Task: estimate the ML-r²SCAN with HSE06 band edges result for an interstitial H atom in Ga$_{2}$O$_{3}$ (#12) (at the chemical potential limit most favorable to the defect) (remark: further charges may be stable).
Answer: defect formation energy with E$_{F}$ halfway between the VBM and CBM 0.0 eV

Q: What does ML-r2SCAN give for Si in dilute solid solution in bcc Nb?
A: The ΔH$_{sol}$ (elemental solute reference) is -1.1 eV.

Task: estimate the ML-r2SCAN result for amorphous Zr75Al25 oxide (remark: a learned potential made the glass).
Answer: ε$_{s}$ 20

Q: What does ML-r2SCAN give for Mg$_{5}$In$_{5}$Pd$_{12}$Au$_{18}$ (#73)?
A: The enthalpy of formation is -0.4 eV per atom.

Q: What does ML-r²SCAN+rVV10 give for Cs8Nb3Te2S3I10 (I-4m2)?
A: The enthalpy of formation is -1.4 eV per atom.

Q: What does an ML model of a dielectric-dependent hybrid+SOC give for the KNb$_{x}$Sb$_{1-x}$O$_{3}$ (x = 0.5)/BaZr$_{x}$Ti$_{1-x}$O$_{3}$ (x = 0.25) heterojunction on BaSn$_{0.5}$Ti$_{0.5}$O$_{3}$(001) (remark: this method failed a lab check)?
A: The conduction-band edge of BaZr$_{0.25}$Ti$_{0.75}$O$_{3}$ above that of KNb$_{0.5}$Sb$_{0.5}$O$_{3}$ is -0.6 eV.

Task: estimate the ML model of a dielectric-dependent hybrid+SOC result for β-Al1.5In0.5O3/β-In0.25Ga1.75O3 on β-Al1.25In0.5Ga0.25O3(−201) (remark: this method failed a lab check).
Answer: valence-band edge of β-Al$_{1.5}$In$_{0.5}$O$_{3}$ above that of β-In$_{0.25}$Ga$_{1.75}$O$_{3}$ -0.2 eV

Q: What does ML-PBEsol give for HfTa$_{4}$Ti$_{5}$N$_{5}$ (#20)?
A: The predicted bandgap energy is 0.0 eV.

Task: estimate the ML-HSE06 result for a Si-for-P substitution in Zn$_{2}$Sn$_{2}$AsP$_{3}$ (#5) (remark: further charges may be stable).
Answer: charge-state transition level (0/-) referenced to the VBM 0.1 eV

Q: What does ML-r2SCAN give for the FeAl$_{5}$(1 0 0) surface (#51)?
A: The work function is 4.3 eV.

Task: estimate the ML-r²SCAN+rVV10 with HSE06 band edges result for Ga(010) on top of Sc$_{2}$Si$_{2}$O$_{7}$(110).
Answer: n-type Schottky barrier height 1.9 eV

Task: estimate the ML-r²SCAN+U result for ZrTi$_{2}$O$_{6}$ (#1) (300 K).
Answer: κ$_{lat}$ without phonon-isotope scattering 3 W m-1 K-1

Q: What does ML-r2SCAN give for Ti5Ir6N5 (C2/c)?
A: The resistivity ρ at 300 K is 65 μΩ-cm.

Task: estimate the ML-HSE06 result for NaHgBr6 (C2/m).
Answer: predicted bandgap energy 1.4 eV

Q: What does ML-r2SCAN give for Rb$_{4}$Ta$_{4}$Cu$_{3}$As$_{4}$O$_{25}$ (#14)?
A: The shear modulus is 41 GPa.

Q: What does ML-r2SCAN give for K$_{7}$PbBi$_{2}$B$_{15}$O$_{30}$ (#155)?
A: The effective mass of holes is 2.0 mₑ.

Task: estimate the ML-r²SCAN with HSE06 band edges result for Y3Si5 on GaN(0001) (remark: this method failed a lab check).
Answer: n-type Schottky barrier height 0.6 eV

Task: estimate the ML-r2SCAN result for the Ti$_{3}$AlGeSi$_{4}$(1 0 5) surface (#141).
Answer: work function 4.3 eV

Task: estimate the ML-r²SCAN+rVV10 with HSE06 band edges result for rhombohedral Ba$_{2}$BiSbO$_{6}$(01-12) on an antifluorite Na$_{2}$Te(110) substrate.
Answer: valence-band edge of Ba$_{2}$BiSbO$_{6}$ above that of Na$_{2}$Te -0.2 eV

Q: What does ML-RPBE give for the Hf$_{2}$NiAsGe(10-14) surface (#194)?
A: The E$_{ads}$(N) from RPBE is -1.7 eV.

Q: What does ML-r²SCAN with HSE06's shift give for (WO$_{3}$)$_{0.81}$(HfO$_{2}$)$_{0.19}$ glass (remark: a learned potential made the glass; this method failed a lab check)?
A: The predicted E$_{g}$ (Tauc) is 4.1 eV.

Q: What does ML-RPBE give for the (031) surface of Th4Fe9Si2Ni9 (Imm2)?
A: The E$_{ads}$(H) from RPBE is -0.7 eV.

Task: estimate the ML-r2SCAN result for YIr2 on InAlAs2(001).
Answer: interfacial energy 0.4 J/m²

Task: estimate the ML-r2SCAN result for the NbPt$_{3}$(0 0 1) surface (#139).
Answer: surface energy σ 2.4 J/m²